Q: What does ML-DFT (r2SCAN) give for Pr(SO4)Cl in P21/c?
A: The rigidity modulus is 30.2 GPa.

Task: estimate the ML-r²SCAN+rVV10 result for GeSi12Sn3 in #25.
Answer: rigidity modulus 49 GPa